Properties predicted by machine learning

ML-DFT-PBEsol gives orthorhombic Tl₂MoSe₄ (space group #43) a bulk modulus B of 17.0 GPa.
ML-r2SCAN+rVV10 predicts that P21/c XeF4(10-2) on I-42d CuInSe2(110) (remark: this method failed a lab check) has a work of interfacial separation of 1.52 J m-2.
ML-HSE06+SOC gives the interface of InGaAs (In content 18.75%) with InGaAs (In content 75%), coherently strained to (001)-oriented GaAs (remark: this method failed a lab check) a valence-band offset (In₀.₁₈₇₅Ga₀.₈₁₂₅As minus In₀.₇₅Ga₀.₂₅As) of -0.18 eV.
ML-r2SCAN, quasi-harmonic to first order predicts that hexagonal ScZrPd₂ (space group #189) has a direction-averaged linear expansion coefficient α_L(300 K) computed with the r2SCAN functional of 10.8 ×10⁻⁶ K⁻¹.
ML-r2SCAN+U predicts that monoclinic Mg₆Ni₄Mn₅O₂₀ (space group #5) has a hole eff. mass of 6.8 m₀.
ML-DFT-HSE06 gives monoclinic ZrSi₂O₆ (space group #15) an estimated VBM–CBM gap of 6.91 eV.
ML-DFT-r2SCAN predicts that tetragonal CsMnBi (space group #129) (remark: without LO-TO splitting) has a highest optical phonon frequency at Γ of 177 cm⁻¹.
ML-DFT-r2SCAN gives monoclinic Na₂BiSbS₄ (space group #11) an effective mass of electrons of 0.33 m₀.
an ML model of a dielectric-dependent hybrid+SOC gives β-Al0.25In0.5Ga1.25O3/β-AlGaO3 on β-Al0.75Ga1.25O3(010) (remark: this method failed a lab check) a valence-band offset (β-Al₀.₂₅In₀.₅Ga₁.₂₅O₃ minus β-AlGaO₃) of 0.22 eV.
ML-DFT-r2SCAN predicts that the (100) cubic rubidium dodecahydro-closo-dodecaborate surface (space group #202) (from the bulk band edges) has an ionization potential of 7.30 eV.
ML-r2SCAN with HSE06's shift gives non-crystalline As₃₇Ge₃₄Te₁₅S₁₄ (remark: a learned potential made the glass; this method failed a lab check) an estimated optical band gap E_g from the Tauc plot of 0.59 eV.
ML-DFT-HSE06 predicts that monoclinic BaZn₂Ga₂N₄ (space group #8) has a high-frequency dielectric constant of 5.96.
ML-DFT-r2SCAN gives hexagonal Cs₃AuIn₆ (space group #189) a ħω_p of 2.23 eV.
ML-r2SCAN+rVV10 with HSE06 band edges predicts that AlF₃(11-20) [R-3c] covered by Pt₂B(0001) [P6₃/mmc], coincidence cell 2 (remark: this method failed a lab check) has an n-SBH of 2.64 eV.
ML-DFT-r2SCAN gives the (001) monoclinic Ba₄Ni₆In₂₃ surface (space group #12) an electron work function of 3.33 eV.
ML-HSE06+SOC gives the interface of InAlN (In content 31.25%) with AlGaN (Al content 93.75%), coherently strained to (0001)-oriented ZnO (remark: this method failed a lab check) a conduction-band offset (Al₀.₉₃₇₅Ga₀.₀₆₂₅N minus In₀.₃₁₂₅Al₀.₆₈₇₅N) of 1.33 eV.
ML-DFT-HSE06 predicts that orthorhombic Pb₈ZrSn₇O₃₂ (space group #42) has an estimated VBM–CBM gap of 1.51 eV.
ML-r2SCAN+rVV10 with HSE06 band edges predicts that SrTiO₃(110) [Pm-3m] covered by LaRh(010) [Cmcm] (remark: this method failed a lab check) has an n-SBH of 0.09 eV.
ML-DFT-r2SCAN predicts that Sr2ZrIr4Ge3 (space group R3m) has an estimated VBM–CBM gap of 0.00 eV.
ML-r2SCAN with HSE06 band edges predicts that niobium at the silicon position (Nb_Si) in rhombohedral silicon oxide phosphate (space group #148) (remark: further charges may be stable) has a (1-/0) charge transition level above the VBM of 5.61 eV.
ML-r2SCAN+rVV10 predicts that LaOBr (space group P4/nmm) (at 300 K) has a κ_L (isotopically pure) of 5.9 W m⁻¹ K⁻¹.
ML-DFT-r2SCAN predicts that Ce3Ge2Si (space group Pma2) has a bulk modulus B of 62 GPa.
ML-r2SCAN+rVV10 predicts that monoclinic LaMg₃Si₂ (space group #12) has a bulk modulus B of 63 GPa.
ML-r2SCAN+U gives Rb3As4O8(TeO3)2Cl (space group Pnnm) an estimated VBM–CBM gap of 3.76 eV.
ML-DD-RSH-CAM predicts that F vacancy in ScF3 (space group Pmmn) (remark: further charges may be stable) has a (0/1+) charge transition level above the VBM of 8.94 eV.
ML-DFT-r2SCAN gives the Tl_I + I_Tl antisite pair in trigonal TlRaIO₆ (space group #149) (charge: 0) a ΔE for site exchange of a nearby atom pair of 3.37 eV.
ML-r2SCAN with HSE06 band edges predicts that Ge on Sr's site in Sr2Zr3O8 (space group C2/m) (remark: further charges may be stable) has a (1-/0) charge transition level above the VBM of 4.56 eV.
ML-r2SCAN+rVV10 gives Ca₃SiO(001) [Pnma] grown on Nb₄O₅(100) [P4₂/nmc] (remark: this method failed a lab check) a work of interfacial separation of 2.37 J m-2.
ML-r2SCAN+U predicts that the (10-10) trigonal BaSnFe₄O₈ surface (space group #162) has an ionization potential of 4.94 eV.
ML-DFT-r2SCAN predicts that trigonal CsHf₂Zr₃N₆ (space group #164) has a bulk modulus B of 178 GPa.
ML-DFT-r2SCAN predicts that crystalline Al₃Cu/a-ZrO₂ (remark: a learned potential made the glass; this method failed a lab check) has a metal gate effective work function of 3.58 eV.
ML-r2SCAN+rVV10 with HSE06 band edges gives Ag(001) on LiAlO2(100) (γ-LiAlO2 structure) an n-SBH of 2.30 eV.